None of the values below was calculated or measured; each is a machine-learned estimate of what the named method would yield. Some random noise has been added.

Using estimated r2SCAN, we find that the interface segregation energy (lowest-energy interface site minus semiconductor bulk site) for the NbCrN (relaxed from COD 1528599)/Si(001) interface with Bi substituting for Si (remark: an idealized interface) is -1.3 eV.
If estimated r2SCAN is used for Te on a host lattice site at the interface of Si(001) with an overlayer of NbAl3 (remark: an idealized interface), the resulting segregation energy (dopant energy at the best interface site minus that inside the semiconductor) is -1.0 eV.
Estimated r2SCAN best-site segregation energy for Ru at an interstitial site placed at the Sn (white tin)-on-Si(001) interface (remark: an idealized interface): -1.87 eV.
In the case of substitutional In on the Si site at the interface of amorphous TiO2 on Si(001) (remark: an idealized interface; a learned potential made the glass), the segregation energy (negative when the best interface site is more stable than a site inside the semiconductor) from estimated r2SCAN is about -0.2 eV.
What does estimated r2SCAN give for the segregation energy (dopant energy at the best interface site minus that inside the semiconductor) of a single Mg atom replacing Ge at the buried interface of Be-covered Ge(111) (remark: an idealized interface)? about -0.4 eV.
With estimated r2SCAN, the interface segregation energy (lowest-energy interface site minus semiconductor bulk site) for the H interstitial at the junction of TiPdGe and Si(001) (remark: an idealized interface) is 0.07 eV.
For the NbGe2 (CrSi2 type)/Si(001) heterointerface hosting a single Co interstitial (remark: an idealized interface), we find the estimated r2SCAN interface segregation energy to be -1.8 eV.
Property: best-site segregation energy; system: one Ga atom in place of a host Si atom located at the Si(001)/amorphous B0.9Hf0.1O1.55 boundary (remark: an idealized interface; a learned potential made the glass); estimated r2SCAN value: 0.19 eV.
The predicted segregation energy (minimum dopant energy over interface sites minus its energy within the semiconductor) for one C atom in an interstitial position at the interface of SiGe(001) with an overlayer of LaCu2 (remark: an idealized interface), using estimated r2SCAN, is -2.83 eV.
Applied to an extra Co atom between lattice sites at the boundary between Si(111) and a film of Nb3Ge (remark: an idealized interface), estimated r2SCAN gives the segregation energy as -2.2 eV.
At the estimated r2SCAN level, the segregation energy (dopant energy at the best interface site minus that inside the semiconductor) for an extra Ta atom between lattice sites at the interface of amorphous Y0.8Al0.2O1.5 on Si(001) (remark: an idealized interface; a learned potential made the glass) is -1.1 eV.
Estimated r2SCAN interface segregation energy (lowest-energy interface site minus semiconductor bulk site) for one Au atom in an interstitial position at the interface of YGe on Si(110) (remark: an idealized interface): -2.8 eV.
Within estimated r2SCAN, the dopant segregation energy for one vanadium atom in an interstitial position at the boundary between Si(111) and a film of BaGe (remark: an idealized interface) comes to about -1.3 eV.
The estimated r2SCAN prediction for the segregation energy (final minus initial energy as the dopant leaves the semiconductor interior for the best interface site) of Ni2Ge on Ge(001) with P at a site normally held by Ge at the interface (remark: an idealized interface) is about -0.95 eV.
The entry for the In-on-Si substitution at the plane of contact between NbB2 and Si(110) (remark: an idealized interface) records the estimated r2SCAN segregation energy (negative when the best interface site is more stable than a site inside the semiconductor) as about -1.8 eV.
